Machine-learning estimates, not calculations

ML-estimated r2SCAN+rVV10 run on IrGe4(10-10)/hexagonal ZnS(10-10) (remark: this method failed a lab check: work of separation) finished: work of separation W_sep = 0.92 J m-2
ML-estimated r2SCAN+rVV10 run on hexagonal NbN(10-12)/KO(010) (remark: this method failed a lab check: work of separation) finished: work of separation W_sep = 3.62 J m-2
ML-estimated r2SCAN+rVV10 run on Fm-3m Co2FeSi(110) on P4/mmm MnAl(001) finished: work of separation W_sep = 3.93 J m-2
ML-estimated r2SCAN+rVV10 run on ScS(100)/Ti(0001) finished: work of separation W_sep = 2.34 J m-2
ML-estimated r2SCAN+rVV10 run on TiTc(100)/W2C(010) finished: work of separation W_sep = 5.52 J m-2
ML-estimated r2SCAN+rVV10 run on Pb(001) on BiOCl(001) (matlockite structure) (remark: this method failed a lab check: a work of adhesion's change between two substrates) finished: work of separation W_sep = 0.33 J m-2
ML-estimated r2SCAN+rVV10 run on film of Ce(111) on molybdenum disilicide-type WSi2(001) (remark: this method has passed no lab check, and failed one on pairs that react) finished: work of separation W_sep = 3.35 J m-2
ML-estimated r2SCAN+rVV10 run on ferroelectric orthorhombic HfO2(100)/SrF2(111) finished: work of separation W_sep = 1.07 J m-2
ML-estimated r2SCAN+rVV10 run on Tl(10-10)/Ti2AlN(0001) finished: work of separation W_sep = 2.39 J m-2
ML-estimated r2SCAN+rVV10 run on Te(10-10)/KN3(100) finished: work of separation W_sep = 0.21 J m-2
ML-estimated r2SCAN+rVV10 run on Ta2AlC(0001)/RuSb2(010) (remark: this method failed a lab check: work of separation) finished: work of separation W_sep = 2.99 J m-2
ML-estimated r2SCAN+rVV10 run on F-43m GaSb(111)A on R-3m Bi2Te2Se(0001) finished: work of separation W_sep = 0.4 J m-2